Surrogate-model predictions

- zinc blende gallium arsenide (F4̄3m, No. 216), Te–F complex (Te_As–Fᵢ): estimated DFT-HSE06 binding energy (positive if they attract) (Fermi level at mid-gap) 0.44 eV
- SnO₂ (tin dioxide) (P4₂/mnm, No. 136), S hopping between interstitial positions, rutile, q=0: estimated DFT-HSE06 migration barrier 0.61 eV
- 4H-silicon carbide (P6₃mc, No. 186), Ge–I complex (Ge_Si–I_Si): ML-DFT-HSE06 binding energy (positive if they attract) (Fermi level at the conduction band's bottom) -0.07 eV
- theta-alumina, Cu–O complex (Cu_Al–Oᵢ): ML-predicted DFT-HSE06 (remark: shallow levels aren't counted) transition level above valence band (+2/+1) 0.07 eV
- AlN (aluminum nitride) (P6₃mc, No. 186), C hopping between interstitial positions, wurtzite, q=+4: ML-predicted DFT-r2SCAN migration barrier 1.9 eV
- m-hafnium oxide, Li–Li complex (Liᵢ–Liᵢ): surrogate DFT-HSE06 (remark: shallow levels aren't counted) transition level above valence band (+2/0) 4.99 eV
- Si₂N₂O (disilicon dinitride oxide) (Cmc2₁, No. 36), Ti hopping between interstitial positions, orthorhombic, q=+1: surrogate DFT-r2SCAN migration barrier 0.75 eV
- 2H-WS2 (P63/mmc), Nb on W's site next to Sr on W's site: estimated DFT-HSE06 binding energy (positive if they attract) (Nb_W(-1) + Sr_W(-1) → Nb_W–Sr_W(-2)) -0.28 eV
- wurtzite GaN (P63mc), As on N's site next to W on Ga's site: ML-estimated DFT-HSE06 (remark: shallow levels aren't counted) transition level above valence band (+3/+2) 1.15 eV
- diamond cubic Si (Fd-3m), interstitial Ni next to interstitial vanadium (V, which isn't a vacancy): estimated DFT-HSE06 (remark: shallow levels aren't counted) transition level above valence band (+2/+1) 0.29 eV
- GaP (gallium phosphide) (F4̄3m, No. 216), W hopping between interstitial positions, zinc-blende, q=+2: ML-predicted DFT-HSE06 migration barrier 1.4 eV
- ceria (CeO₂) (Fm3̄m, No. 225), Ga–N complex (Ga_O–N_O): ML-estimated DFT-HSE06 binding energy (positive if they attract) (between neutral defects) 2.07 eV
- beta-Si3N4 (P63/m), Ga on Si's site next to interstitial vanadium (V, which isn't a vacancy): ML-DFT-HSE06 (remark: shallow levels aren't counted) transition level above valence band (0/-1) 4.38 eV
- ZrO₂ (zirconia) (P4₂/nmc, No. 137), Si hopping between interstitial positions, tetragonal, q=0: surrogate DFT-r2SCAN migration barrier 1.34 eV
- Ge (germanium) (Fd3̄m, No. 227), Si hopping between interstitial positions, diamond-cubic, q=+1: ML-DFT-r2SCAN migration barrier 0.69 eV
- beta-Ga2O3 (C2/m), interstitial Cu next to interstitial H: surrogate DFT-HSE06 (remark: shallow levels aren't counted) transition level above valence band (+3/+2) 1.47 eV
- diamond (carbon), Be–Be complex (Be_C–Be_C): ML-DFT-HSE06 binding energy (positive if they attract) (Be_C(-1) + Be_C(0) → Be_C–Be_C(-1)) 3.39 eV
- 2H-molybdenum disulfide, Ga–Na complex (Ga_Mo–Naᵢ): ML-predicted DFT-HSE06 binding energy (positive if they attract) (Ga_Mo(-2) + Na_i(+1) → Ga_Mo–Na_i(-1)) 0.97 eV
- 2H-tungsten diselenide, Lu–O complex (Lu_W–O_Se): ML-estimated DFT-HSE06 (remark: shallow levels aren't counted) transition level below conduction band (0/-1) 1.17 eV
- bixbyite indium oxide (Ia3̄, No. 206), Cl–N complex (Cl_O–N_O): estimated DFT-HSE06 binding energy (positive if they attract) (Fermi level at mid-gap) -0.32 eV
- TiO₂ (titanium dioxide) (I4₁/amd, No. 141), Hf hopping between interstitial positions, anatase, q=+2: estimated DFT-HSE06 migration barrier 1.82 eV
- Y₃Al₅O₁₂ (YAG) (Ia3̄d, No. 230), Ca hopping between interstitial positions, garnet, q=+2: estimated DFT-HSE06 migration barrier 0.89 eV
- wurtzite zinc oxide (P6₃mc, No. 186), F–N complex (F_O–N_O): estimated DFT-HSE06 (remark: shallow levels aren't counted) transition level above valence band (+1/0) 0.9 eV
- alpha-quartz silica (P3₂21, No. 154), As–Hf complex (As_Si–Hf_Si): ML-predicted DFT-HSE06 (remark: shallow levels aren't counted) transition level below conduction band (+1/-1) 3.66 eV
- hexagonal lanthanum oxide (P3̄m1, No. 164), Sr–Cr complex (Sr_La–Crᵢ): surrogate DFT-HSE06 binding energy (positive if they attract) (Sr_La(-1) + Cr_i(0) → Sr_La–Cr_i(-1)) 0.23 eV
- tetragonal germanium dioxide, Ti–C complex (Ti_Ge–Cᵢ): estimated DFT-HSE06 binding energy (positive if they attract) (Ti_Ge(0) + C_i(+1) → Ti_Ge–C_i(+1)) 0.27 eV